These calculated values have been blurred a little, so none is exact

{"compound": "monoclinic hafnium oxide", "system": "Ta-Ba pair (TaHf–BaHf)", "method": "approximate HSE", "E_bind for (Ba_Hf–Ta_Hf) (q = -2) formed from Ba_Hf (q = -2) + Ta_Hf (q = 0) (energy cost of separating the pair) [eV]": 0.18}